| Crystal | Symmetry | Case | Theory | Result |
|---|---|---|---|---|
| AlLa2N11W4 | P1 | T = 300 K | ML-r2SCAN | isotopically pure lattice thermal conductivity 5 W/(m K) |
| Cd9S2Te11Zn4 | C2/m | T = 300 K | ML-r2SCAN | isotopically pure lattice thermal conductivity 2.4 W/(m K) |
| AgCaCdF8K | Pmc2_1 | T = 300 K | ML-r2SCAN | isotopically pure lattice thermal conductivity 1.1 W/(m K) |
| Al8BiB16Sb7O48 | P-1 | at 300 K | ML-r2SCAN | isotopically pure lattice thermal conductivity 5 W/(m K) |
| AsCuSr2 | Fm-3m | T = 300 K | ML-r2SCAN+rVV10 | isotopically pure lattice thermal conductivity 1.8 W/(m K) |
| Mn2ZnSiTe2Se2 | Cm | at 300 K | ML-r2SCAN | isotopically pure lattice thermal conductivity 4 W/(m K) |
| CoMnO6Te | P4_2nm | T = 300 K | ML-r2SCAN+U | isotopically pure lattice thermal conductivity 23 W/(m K) |
| NdSbSe6Sr2 | P2_1/c | T = 300 K | ML-r2SCAN | isotopically pure lattice thermal conductivity 1.0 W/(m K) |
| MnP4 | Cc | T = 300 K | ML-r2SCAN | isotopically pure lattice thermal conductivity 44 W/(m K) |
| Ga5MnO14Sc3 | P321 | T = 300 K | ML-r2SCAN+U | isotopically pure lattice thermal conductivity 6 W/(m K) |
| Ge3S2Se | P3m1 | - | ML-r2SCAN+rVV10 | mean lattice thermal conductivity with one isotope of each element at 300 K by the Boltzmann equation in r2SCAN 3 W/(m K) |
| CaF2 | Pbcn | T = 300 K | ML-r2SCAN+U | isotopically pure lattice thermal conductivity 5 W/(m K) |
| Ga2Mg2S3Se2 | P1 | T = 300 K | ML-r2SCAN+rVV10 | isotopically pure lattice thermal conductivity 8 W/(m K) |
| As4Ba2Bi8Rb4Se27 | P2_1 | - | ML-r2SCAN | mean lattice thermal conductivity with one isotope of each element at 300 K by the Boltzmann equation in r2SCAN 0.30 W/(m K) |
| Be4MnSe5 | I-4 | at 300 K | ML-r2SCAN+rVV10 | isotopically pure lattice thermal conductivity 32 W/(m K) |
| Cu6LuO22Ta7 | P-1 | T = 300 K | ML-r2SCAN+U | isotopically pure lattice thermal conductivity 1.4 W/(m K) |